# ML estimates

When a Zn3Y/amorphous SiO2 gate stack is calculated with ML-r²SCAN (remark: a learned potential made the glass; this method failed a lab check), the effective work function is 3.55 eV.
We ran ML-r²SCAN on a largely disordered Sr3Ag/amorphous Al2O3 gate stack, interfacial oxygen 4.5 nm⁻² (remark: a learned potential made the glass; this method failed a lab check) and found that its effective work function is 3.17 eV.
When a largely disordered Au3Ca/amorphous HfSiO4 gate stack is calculated with ML-r²SCAN (remark: a learned potential made the glass; this method failed a lab check), the effective work function is 4.08 eV.
We ran ML-r²SCAN on a SbW/amorphous Al2O3 gate stack (remark: a learned potential made the glass; this method failed a lab check) and found that its effective work function is 4.61 eV.
When a crystalline Hf3TaN4/amorphous ZrO2 gate stack, interfacial oxygen 7 nm⁻² is calculated with ML-r²SCAN (remark: a learned potential made the glass; this method failed a lab check), the effective work function is 3.97 eV.
When a crystalline TaZrN2/amorphous Al2O3 gate stack, interfacial oxygen 7 nm⁻² is calculated with ML-r²SCAN (remark: a learned potential made the glass; this method failed a lab check), the effective work function is 4.85 eV.
When a crystalline MgMo/amorphous HfO2 gate stack, interfacial oxygen 2 nm⁻² is calculated with ML-r²SCAN (remark: a learned potential made the glass; this method failed a lab check), the effective work function is 3.58 eV.
When a largely disordered Ir3Ni/amorphous HfO2 gate stack, interfacial oxygen 2 nm⁻² is calculated with ML-r²SCAN (remark: a learned potential made the glass; this method failed a lab check), the effective work function is 5.11 eV.
When a crystalline WAlC2/amorphous HfO2 gate stack, interfacial oxygen 2 nm⁻² is calculated with ML-r²SCAN (remark: a learned potential made the glass; this method failed a lab check), the effective work function is 4.02 eV.
We ran ML-r²SCAN on a crystalline Mg3Lu/amorphous Al2O3 gate stack (remark: a learned potential made the glass; this method failed a lab check) and found that its effective work function is 3.31 eV.
We ran ML-r²SCAN on a crystalline ZnAlC2/amorphous ZrO2 gate stack (remark: a learned potential made the glass; this method failed a lab check) and found that its effective work function is 3.73 eV.
We ran ML-r²SCAN on a RuMo/amorphous HfO2 gate stack (remark: a learned potential made the glass; this method failed a lab check) and found that its effective work function is 4.04 eV.
We ran ML-r²SCAN on a ZrHf/amorphous Al2O3 gate stack (remark: a learned potential made the glass; this method failed a lab check) and found that its effective work function is 3.69 eV.
We ran ML-r²SCAN on a crystalline BeC/amorphous Al2O3 gate stack (remark: a learned potential made the glass; this method failed a lab check) and found that its effective work function is 3.92 eV.
We ran ML-r²SCAN on a NbW/amorphous HfSiO4 gate stack (remark: a learned potential made the glass; this method failed a lab check) and found that its effective work function is 4.10 eV.
When a Sb3Be/amorphous HfO2 gate stack is calculated with ML-r²SCAN (remark: a learned potential made the glass; this method failed a lab check), the effective work function is 3.92 eV.